Machine-learning estimates for real and hypothetical materials (not simulated directly):

## La (001)/V-terminated V₂AlC (0001) interface
ML-r²SCAN+rVV10 results
remark: this method failed a lab check
work of separation: 2.8 J/m2

## triclinic Ti₂Sc₄Np₃Li₆S₁₈ (#2)
ML-DFT-r2SCAN results
bulk modulus B0: 54 GPa